Machine-learning estimates, not calculations

Calculations on a Hf atom occupying a Ga lattice site neighboring a Mn interstitial defect (Hf_Ga–Mn_i) in beta-gallia in C2/m, No. 12 with ML-DFT-HSE06 (remark: shallow levels aren't counted) yield a (+/2+) CTL above the VBM of 3.14 eV.
With ML-predicted DFT-HSE06, we obtain for a Pt atom occupying a Si lattice site neighboring a H interstitial defect (Pt_Si–H_i) in 3C-carborundum (remark: shallow levels aren't counted) a (-/0) CTL above the VBM of 1.36 eV.
Calculations on a Fe interstitial defect neighboring a Li interstitial defect (Fe_i–Li_i) in elemental silicon (Si) with estimated DFT-HSE06 (remark: shallow levels aren't counted) yield a (+/2+) CTL above the VBM of 0.31 eV.
Calculations on N on the Si site neighboring a Ti atom occupying a Si lattice site (NSi–TiSi) in beta-trisilicon tetranitride with surrogate DFT-HSE06 (remark: shallow levels aren't counted) yield a (2-/-) CTL above the VBM of 3.69 eV.
Calculations on In on a lattice site neighboring Pt on a lattice site (InGe–PtGe) in germanium (Ge) with surrogate DFT-HSE06 (remark: shallow levels aren't counted) yield a (-/0) CTL above the VBM of 0.32 eV.
Calculations on a Ti atom occupying a Mg lattice site neighboring a Cr interstitial defect (Ti_Mg–Cr_i) in magnesium monoxide (MgO) with ML-estimated DFT-HSE06 (remark: shallow levels aren't counted) yield a (+/2+) CTL above the VBM of 4.17 eV.
With ML-predicted DFT-HSE06, we obtain for As on O's site next to Sc on Zr's site in HfZrO4 in Pc (an ordered alloy) (remark: shallow levels aren't counted) a (4+/6+) CTL above the VBM of 1.24 eV.
Calculations on As on a lattice site neighboring K on a lattice site (AsC–KC) in diamond (carbon) with estimated DFT-HSE06 (remark: shallow levels aren't counted) yield a (-/0) CTL above the VBM of 2.84 eV.
Calculations on an As atom occupying a S lattice site neighboring a Nb atom occupying a Zn lattice site (AsS–NbZn) in zinc-blende ZnS in F-43m, No. 216 with surrogate DFT-HSE06 (remark: shallow levels aren't counted) yield a (+/2+) CTL above the VBM of 0.04 eV.
Calculations on F on N's site next to W on Ga's site in wurtzite GaN in P63mc with surrogate DFT-HSE06 (remark: shallow levels aren't counted) yield a (2+/3+) CTL above the VBM of 1.57 eV.
With estimated DFT-HSE06, we obtain for a Fe atom occupying an Al lattice site neighboring a H interstitial defect (Fe_Al–H_i) in α-aluminium oxide in R-3c, No. 167 (remark: shallow levels aren't counted) a (2-/0) CTL above the VBM of 5.92 eV.
With ML-estimated DFT-HSE06, we obtain for N on O's site next to Sc on Hf's site in HfSiO4 in I41/amd (remark: shallow levels aren't counted) a (+/3+) CTL above the VBM of 1.38 eV.